Compound & Symmetry & System & Method & Remark & Result \\
\hline
OsSi2P4 & No. 7 & carbon-on-phosphorus substitution, at the defect's most favorable μ limit & ML-r2SCAN with HSE06 band edges & further charges may be stable & formation energy ΔE_f with the Fermi level at the center of the bandgap 1.81 eV \\
GaNbCo2(101) surface & No. 123 & - & ML-r2SCAN+rVV10 & - & electron work function 4.43 eV \\
ZrAgCsS3 & No. 63 & evaluated at temperature T = 300 K & ML-r2SCAN+rVV10 & - & isotopically pure κ_ph 1.86 W/m·K \\
PaSb2 & No. 129 & - & ML-HSE06 & - & predicted E_g 0.00 eV \\